Machine-learning estimates for known or invented materials (not calculations):

## Ta4C5 (I4/m)
ML-r2SCAN meta-GGA results
modulus of elasticity in shear: 186 GPa

## BaCuZnSi2 (I-4m2, tetragonal)
ML-r2SCAN meta-GGA results
modulus of elasticity in shear: 51 GPa

## Al3Hf in contact with a-Al2O3
ML-r2SCAN meta-GGA results
remark: a learned potential made the glass
unrelaxed work of separation: 1.58 J/m^2

## Zr6Nb5W (Immm, orthorhombic)
ML-r2SCAN meta-GGA results
estimated VBM–CBM gap: 0.00 eV